Approximate values from a learned model for known or invented materials (not first-principles results)

Calculations on a-S0.73Si0.14Sn0.13 with ML-r2SCAN with HSE06's shift (remark: a learned potential made the glass; this method failed a lab check) yield an estimated Tauc gap of 1.71 eV.
Calculations on amorphous Ta56Si31Hf13 oxide with ML-r2SCAN with HSE06's shift (remark: a learned potential made the glass; this method failed a lab check) yield an estimated Tauc gap of 4.96 eV.
Calculations on amorphous silicon yttrium aluminum oxynitride (Si0.7Y0.19Al0.11O0.758N0.728) with ML-r2SCAN with HSE06's shift (remark: a learned potential made the glass; this method failed a lab check) yield an estimated Tauc gap of 4.73 eV.
With ML-r2SCAN with HSE06's shift, we obtain for a-Se0.66Te0.3As0.04 (remark: a learned potential made the glass; this method failed a lab check) an estimated Tauc gap of 0.90 eV.
With ML-r2SCAN with HSE06's shift, we obtain for a-Te0.59Bi0.33Zr0.08O1.84 (remark: a learned potential made the glass; this method failed a lab check) an estimated Tauc gap of 3.58 eV.
With ML-r2SCAN with HSE06's shift, we obtain for a-Te0.64Sb0.29P0.07 (remark: a learned potential made the glass; this method failed a lab check) an estimated Tauc gap of 0.60 eV.
With ML-r2SCAN with HSE06's shift, we obtain for a-Ta0.56B0.44O2.06 (remark: a learned potential made the glass; this method failed a lab check) an estimated Tauc gap of 4.89 eV.
Calculations on amorphous Al47Hf44Si9 oxide with ML-r2SCAN with HSE06's shift (remark: a learned potential made the glass; this method failed a lab check) yield an estimated Tauc gap of 5.82 eV.
With ML-r2SCAN with HSE06's shift, we obtain for amorphous tantalum silicon calcium oxynitride (Ta0.81Si0.1Ca0.09O0.926N0.926) (remark: a learned potential made the glass; this method failed a lab check) an estimated Tauc gap of 3.26 eV.
Calculations on amorphous Zr50Ga10Te35Se5 with ML-r2SCAN with HSE06's shift (remark: a learned potential made the glass; this method failed a lab check) yield an estimated Tauc gap of 2.11 eV.
Calculations on amorphous Nb95Ge5 oxide with ML-r2SCAN with HSE06's shift (remark: a learned potential made the glass; this method failed a lab check) yield an estimated Tauc gap of 4.15 eV.
With ML-r2SCAN with HSE06's shift, we obtain for a-Ta0.52Nb0.25Hf0.23O2.38 (remark: a learned potential made the glass; this method failed a lab check) an estimated Tauc gap of 4.44 eV.
Calculations on amorphous As8Te92 with ML-r2SCAN with HSE06's shift (remark: a learned potential made the glass; this method failed a lab check) yield an estimated Tauc gap of 0.49 eV.
With ML-r2SCAN with HSE06's shift, we obtain for a-HfTiOx (Hf:Ti = 96:4) (remark: a learned potential made the glass; this method failed a lab check) an estimated Tauc gap of 4.76 eV.
Calculations on a-Ta0.55W0.45O2.73 with ML-r2SCAN with HSE06's shift (remark: a learned potential made the glass; this method failed a lab check) yield an estimated Tauc gap of 4.12 eV.
With ML-r2SCAN with HSE06's shift, we obtain for amorphous Al42Zr30Si28 oxynitride with 29% N (remark: a learned potential made the glass; this method failed a lab check) an estimated Tauc gap of 4.05 eV.